Estimates from a network trained on simulations for known or invented materials

We ran ML-r²SCAN+rVV10 on a-Se30Ge28Sb26In16 (remark: a learned potential made the glass) and found that its Young's modulus is 38.2 GPa.

When monoclinic CaHf6Ni2O15 [P2_1/c] is calculated with ML-hybrid DFT (HSE06), the predicted band gap is 5.00 eV.

We ran ML-DD-RSH-CAM on gallium at the germanium position (Ga_Ge) in triclinic Ge4SeS3 [P-1] (remark: further charges may be stable) and found that its transition level above valence band (0/-1) is 0.59 eV.

We ran ML-r²SCAN+D4 on Hf2Pd3Zn2 [I4/mmm] and found that its bulk modulus is 158 GPa.